Estimated by a model fitted to DFT

diamond (C), V_C–Na_i pair
functional: ML-predicted HSE06 hybrid DFT
pairing energy for E_F at the CBM (energy cost of separating the pair): 6.68 eV

monoclinic HfO2 in P21/c, Ag on Hf's site next to Ca on Hf's site
functional: surrogate HSE06 hybrid DFT
remark: shallow levels aren't counted
(−2/−3) thermodynamic transition level above the valence band edge: 1.64 eV

GaAs, In_Ga–Cl_i pair
functional: surrogate HSE06 hybrid DFT
pairing energy for E_F at the CBM (energy cost of separating the pair): 0.15 eV

rhombohedral YOF, Ru hopping between interstitial positions, +4 charge state
functional: estimated HSE06 hybrid DFT
migration barrier: 2.6 eV

baddeleyite (ZrO2), Ba_Zr–Si_Zr pair
functional: ML-HSE06 hybrid DFT
pairing energy for (Ba_Zr-Si_Zr)^• formed from Ba_Zr^× + Si_Zr^• (energy cost of separating the pair): 1.65 eV

ZnO, Be_Zn–Ta_Zn pair
functional: ML-HSE06 hybrid DFT
remark: shallow levels aren't counted
(+2/+1) thermodynamic transition level above the valence band edge: 2.23 eV

GaSb, N_Sb–Fe_i pair
functional: ML-HSE06 hybrid DFT
remark: shallow levels aren't counted
(+1/0) thermodynamic transition level above the valence band edge: 0.25 eV

orthorhombic YF3, Pd hopping between interstitial positions, neutral
functional: ML-estimated HSE06 hybrid DFT
migration barrier: 0.78 eV

alpha-quartz SiO2 in P3_221, no. 154, complex of a Cr interstitial and a vanadium interstitial
functional: surrogate HSE06 hybrid DFT
pairing energy for (Cr_i-vanadium_i)^•••• formed from Cr_i^•• + vanadium_i^•• (energy cost of separating the pair): -2.32 eV

CuAu-type In0.5Ga0.5As, Al_Ga–Cl_As pair, chemically ordered alloy
functional: estimated HSE06 hybrid DFT
remark: shallow levels aren't counted
(+2/0) thermodynamic transition level above the valence band edge: 0.5 eV

Ge, complex of substitutional N and a vanadium interstitial
functional: ML-estimated HSE06 hybrid DFT
pairing energy for neutral pair from neutral constituents (energy cost of separating the pair): 2.12 eV

AlN, Li_Al–Li_i pair
functional: ML-predicted HSE06 hybrid DFT
pairing energy for (Li_Al-Li_i)^× formed from Li_Al′ + Li_i^• (energy cost of separating the pair): 1.38 eV

4H-SiC in P63mc, Zn on C's site next to interstitial Ni
functional: ML-estimated HSE06 hybrid DFT
remark: shallow levels aren't counted
(+1/0) thermodynamic transition level above the valence band edge: 0.81 eV

zircon-type HfSiO4, vanadium hopping between interstitial positions, +5 charge state
functional: ML-predicted HSE06 hybrid DFT
migration barrier: 1.28 eV

hexagonal La2O3, C_La–C_O pair
functional: surrogate HSE06 hybrid DFT
remark: shallow levels aren't counted
(−3/−5) thermodynamic transition level above the valence band edge: 4.66 eV

GaP, Si_Ga–K_i pair
functional: ML-predicted HSE06 hybrid DFT
pairing energy for neutral pair from neutral constituents (energy cost of separating the pair): -0.08 eV